Rough figures, taken from calculations and perturbed at random

Calculations on the Sc_Hf-Li_i complex in monoclinic HfO2 with approximate HSE06 (remark: some electrons of Sc_Hf–Li_i(-1) may be the host's own) yield a transition level above valence band (0/-1) of 6.03 eV.

Calculations on the 1NN complex of the F-on-O substitution with F occupying one O site in alpha-Al2O3 in R-3c with approximate HSE06 yield a 0/-2 thermodynamic level (from VBM) of 7.9 eV.

Calculations on Zr replacing an Y atom next to a H atom at an interstitial site in bixbyite Y2O3 with approximate HSE06 yield a transition level above valence band (+2/0) of 3.46 eV.

Calculations on the Be_Al-Ti_Al complex in 2H-AlN with approximate HSE06 yield a thermodynamic -1/-2 level above the valence band of 5.91 eV.